Rough figures, taken from calculations and perturbed at random

Calculations on Hf on Al's site next to Ti on Al's site in wurtzite AlN (P63mc) with approximate HSE06 hybrid DFT yield a binding energy (positive if they attract) (between neutral defects) of 0.91 eV.

With approximate HSE06 hybrid DFT, we obtain for the hydrogen interstitial neighboring substitutional fluorine on the nitrogen site (H(i)–F(N)) in GaN (gallium(III) nitride) a transition level above valence band (+3/+1) of 0.94 eV.

Calculations on a missing oxygen atom neighboring substitutional carbon on the oxygen site (VO–CO) in ordered Hf0.5Zr0.5O2 (#7) (ordered mixed crystal) with approximate HSE06 hybrid DFT (remark: the host may rearrange around C_O–v_O(+8); C_O–v_O(+8) may not be converged; the host may rearrange around C_O(+6); C_O(+6) may not be converged) yield a binding energy (positive if they attract) (C_O(+6) + v_O(+2) → C_O–v_O(+8)) of -0.21 eV.

With approximate HSE06 hybrid DFT, we obtain for zirconium interstitial migration in monoclinic hafnia (q=+2) a migration barrier (along [1 0 1]) of 2.42 eV.

With approximate HSE06 hybrid DFT, we obtain for substitutional yttrium on the aluminum site neighboring substitutional calcium on the aluminum site (YAl–CaAl) in alpha-aluminum oxide (#167) a binding energy (positive if they attract) (between neutral defects) of 0.38 eV.

Calculations on a missing oxygen atom neighboring substitutional nitrogen on the oxygen site (VO–NO) in m-zirconium dioxide with approximate HSE06 hybrid DFT yield a binding energy (positive if they attract) (Fermi level at mid-gap) of 0.75 eV.

With approximate HSE06 hybrid DFT, we obtain for F on C's site next to interstitial O in 4H-SiC (P63mc) a transition level above valence band (+1/0) of 2.75 eV.